All values below are estimates from a machine-learned model of what the named method would give, not calculations or measurements. Some random noise has been added.

The surrogate r2SCAN data give the relaxed separation work (lower of the values for leaving the impurity on the film or on the substrate) for CuZn(110) on La2O3(0001) (A-type sesquioxide structure) with C at an areal density of 10.7 nm^-2 between them (remark: not checked against measurements) as about 0.24 J/m².
Entry for Co(0001) in contact with Ti-ended Mn5Si3-type Ti5Si3(0001) across an interface containing 12.5 atoms of Cl per square nanometre (remark: this method has passed no lab check, and failed one on pairs that react): surrogate r2SCAN+rVV10 relaxed separation energy per unit area = 1.1 J/m².
Surrogate r2SCAN+rVV10 | the Li(110)-on-B-ended TiB2(0001) (aluminium diboride structure) interface carrying 12.6 atoms of B per square nanometre (remark: this method has passed no lab check, and failed one on pairs that react) | work of adhesion (energy per area to part the interface into relaxed surfaces, leaving the impurity where the energy is lower) | 3.1 J/m2
The surrogate r2SCAN+rVV10 value of the relaxed work of separation (cost per unit area of detaching the film, with the impurity on the more favourable face) for Au(001) deposited over 7.1e14 atoms/cm² of S on rhombohedral MoB2-type MoB2(10-14) (remark: this method has passed no lab check, and failed one on pairs that react) is about 0.4 J/m2.
Turning to rutile-type ZnF2(100) covered first with a sheet density of 1.1e15 S atoms per cm² and then with Ti(0001) (remark: this method has passed no lab check, and failed one on pairs that react), the surrogate r2SCAN+rVV10 relaxed separation energy per unit area amounts to 0.8 J/m².
Within the surrogate r2SCAN+rVV10 approximation, the relaxed interfacial work of separation for a film of RuAl(110) on Y-ended YB2(11-21) (aluminium diboride structure) with 5.6e14 Ti atoms per square centimetre at the interface (remark: this method has passed no lab check, and failed one on pairs that react) takes the value about 3.17 J/m².
With exchange and correlation described by surrogate r2SCAN, the relaxed work of separation for Cu(001) in contact with rock salt-type VN(110) across an interface containing 1.1e15 Zr atoms per square centimetre (remark: not checked against measurements) is 3.6 J/m².
If surrogate r2SCAN is used for wurtzite-type AlN(10-10) covered first with H at a dose of 9.7e14 cm^-2 and then with Ni(111) (remark: not checked against measurements), the resulting work of separation (relaxed, with the impurity staying on whichever surface gives the lower energy) is 1.3 J/m².
The relaxed work of separation (cost per unit area of detaching the film, with the impurity on the more favourable face) for the Sn(100)/SiO2(111) (α-cristobalite structure) interface with F at a coverage of 0.17 ML (remark: not checked against measurements), according to surrogate r2SCAN, is 0.3 J/m2.
